Neural-network predictions for known or invented materials

## R-3m RbTbSe2(0001) on Cm ScAl3N4(010) [wurtzite (11-20)]
ML-r2SCAN+rVV10 results
remark: this method failed a lab check
ideal work of separation: 0.22 J m-2

## Pmmn CuTe(001) on a Fd-3m Ge(111) substrate
ML-r2SCAN+rVV10 results
remark: this method failed a lab check
ideal work of separation: 0.63 J m-2

## Im-3m Na(110) on a F-43m ZnS(110) substrate
ML-r2SCAN+rVV10 results
remark: this method failed a lab check
ideal work of separation: 0.76 J m-2

## P2<sub>1</sub>/c La<sub>2</sub>Si<sub>2</sub>O<sub>7</sub>(011) on a P6<sub>3</sub>mc InN(11-20) substrate
ML-r2SCAN+rVV10 results
remark: this method failed a lab check
ideal work of separation: 1.10 J m-2